Hf3TiGaBS10 (R-3) | ML-r2SCAN+rVV10 | effective mass of holes in the c direction: 2.18 m_0